These calculated values have been blurred a little, so none is exact

Within approximate HSE06, a complex of sulfur in place of one carbon atom and sulfur substituting for carbon in 4H-SiC is found to have a +3/+2 level, VBM-referenced of 1.88 eV. Within approximate HSE06, a complex of substitutional gallium on the silicon sublattice and a Ga_Si substitution in α-quartz SiO2 is found to have a -1/-2 ionization level above the VBM of 3.69 eV. Mg replacing a Hf atom in monoclinic HfO2 was studied in approximate HSE06, where its 0/-2 ionization level above the VBM equals 1.17 eV.